Estimates, from a fitted model

For each compound: ML-estimated energy gap [eV]; ML-estimated formation energy [eV/atom]; ML-estimated thermal conductivity [W m⁻¹ K⁻¹]; ML-estimated average volume per atom [Å³]; ML-estimated static relative permittivity
B6O0.3Te0.7 is 2.8 -0.30 35 9.62 7.9
KSc(SO3)2 [P63mc] is 5.6 -2.2 2.3 15.22 7.5
Tm2SnSe5 is 0.9 -1.4 1.0 24.0 21
cadmium indium silicide (Cd2.88In0.12Si2) is 0.74 0.07 12 21.0 24
Dy4O3S4 is 2.5 -3.0 3.3 18.13 15
RbSnAsHO4F is 4.2 -1.8 1.4 15.12 9
Cs3Sb2I7.2Br1.8 is 2.1 -1.0 0.27 44.4 14
Li2B4Se0.02O6.98 is 6.8 -2.7 3.2 9.04 6.0
Hg2P2Se is 1.0 -0.15 1.3 23.7 19
barium cerium selenide (BaCeSe3) is 1.7 -2.1 1.0 30.5 19
Sm3B(SeO)3 is 2.0 -2.7 1.9 19.29 16
ruthenium cerium selenide (Ru0.9Ce0.1Se1.9) is 0.67 -0.64 5.1 18.42 22
cesium tantalum molybdenum oxide (CsTaMoO6) is 3.3 -2.5 1.6 16.40 28
potassium strontium zinc arsenide (K3Sr3Zn6As7) is 1.0 -0.73 1.6 24.8 16
In2IClO2 is 2.8 -1.5 2.6 22.7 9
Rb2Pt(BrO3)6 is 2.7 -0.33 1.2 16.01 7.0
SbBr5O6 is 2.4 -0.44 1.5 21.6 6.6
Na2(N3)I is 4.5 -0.43 1.7 20.5 6.1
Si0.2Ge0.8Se2 is 2.2 -0.40 1.6 27.4 9
barium silver selenide (BaAg2Se2) is 1.6 -1.0 0.64 25.9 14
NBr is 3.3 0.23 2.0 28.0 4.5
Pd3PO4F3 is 2.2 -1.6 3.7 13.04 6.5
Ca(OH)Br is 6.2 -2.2 3.0 17.58 7.5
molybdenum tungsten sulfide (Mo0.27W0.73S2) is 2.1 -0.9 80 17.75 11
Ag0.665Ga0.6033Nd0.0318Ge0.36S2 is 2.7 -0.64 0.61 21.8 9
Na2CuSb0.9Sn0.1S3 is 1.9 -0.77 0.68 22.4 13
K2HgC4O4 is 3.3 -1.0 1.5 16.06 6.2
InSbS4 is 2.1 -0.40 1.5 23.7 22
Na2CuSbO3 [P2_1/c] is 2.2 -1.5 1.3 15.56 8
AlBi2ClS4 is 1.5 -0.78 0.74 23.2 41
SrS0.6Se0.4 [Fm-3m] is 3.9 -2.4 5.7 28.4 9
InCuGe0.96Ga0.04Se4 is 1.5 -0.47 1.7 24.7 11